Output of a DFT surrogate for materials that may not exist (not simulated directly).

At the ML-r2SCAN meta-GGA level, HfC2O5 [P1] shows a highest polar longitudinal frequency of 1819 cm-1.
At the ML-r2SCAN+rVV10 and PBEsol+U level, CsPbVSe4 [Pnma] shows a highest polar longitudinal frequency of 404 cm-1.